Surrogate-model predictions

When PtSe2(0001)/TaAs2(20-1) is calculated with ML-estimated r²SCAN+rVV10, the work of separation is 0.61 J/m2.
We ran ML-estimated r²SCAN+rVV10 on ZrAl3(001)/CuAu3(100) and found that its work of separation is 3.81 J/m2.